Q: What does ML-r2SCAN+rVV10 give for amorphous Si86Zr14 oxynitride with 32% N (remark: a learned potential made the glass)?
A: The ΔEf is -2.35 eV per atom.

Q: What does ML-r2SCAN+rVV10 give for amorphous Si48Ta25Cu25Hf2 oxide (remark: a learned potential made the glass)?
A: The ΔEf is -2.71 eV per atom.

Q: What does ML-r2SCAN+rVV10 give for amorphous Ga37Ge11Te52 (remark: a learned potential made the glass)?
A: The ΔEf is -0.22 eV per atom.

Q: What does ML-r2SCAN+rVV10 give for a-Ga₃₇Sb₉Se₅₁Si₃ (remark: a learned potential made the glass)?
A: The ΔEf is -0.50 eV per atom.

Q: What does ML-r2SCAN+rVV10 give for a-P₉Te₇₁As₂₀ (remark: a learned potential made the glass)?
A: The ΔEf is 0.14 eV per atom.

Task: estimate the ML-r2SCAN+rVV10 result for a-Si₆₅O₂₉N₆ (2.613 g/cm3) (remark: a learned potential made the glass).
Answer: ΔEf -0.93 eV per atom

Task: estimate the ML-DFT (r2SCAN) result for amorphous Nb₆₇Hf₉Co₁₀Si₁₄ alloy (remark: a learned potential made the glass).
Answer: ΔEf -0.10 eV per atom

Task: estimate the ML-r2SCAN+rVV10 result for a-As₅₈Sn₇In₆Te₂₉ (remark: a learned potential made the glass).
Answer: ΔEf 0.04 eV per atom

Task: estimate the ML-r2SCAN+rVV10 result for amorphous 71.8TiO₂-21.8B₂O₃-6.4Y₂O₃ (mol%) (remark: a learned potential made the glass).
Answer: ΔEf -3.11 eV per atom

Task: estimate the ML-r2SCAN+rVV10 result for amorphous Ba61Ta39 oxide (remark: a learned potential made the glass).
Answer: ΔEf -3.22 eV per atom

Q: What does ML-r2SCAN+rVV10 give for amorphous In75Zn21Ga4 oxide (remark: a learned potential made the glass)?
A: The ΔEf is -1.74 eV per atom.

Task: estimate the ML-DFT (r2SCAN) result for amorphous Si78P11B11 (remark: a learned potential made the glass).
Answer: ΔEf 0.19 eV per atom